Surrogate-model predictions

film of Pt2Ge3(100) on RbH(110) by ML-estimated r²SCAN+rVV10 (remark: this method failed a lab check: work of separation) -> work of separation W_sep 1.28 J/m^2
film of WB2(0001) on SrSn(111) by ML-estimated r²SCAN+rVV10 -> work of separation W_sep 2.51 J/m^2
film of Ti3Ge(101) on Nb5Te4(100) by ML-estimated r²SCAN+rVV10 -> work of separation W_sep 2.05 J/m^2
P2/c MgWO4(010) on P2/c ScNbO4(010) by ML-estimated r²SCAN+rVV10 -> work of separation W_sep 1.68 J/m^2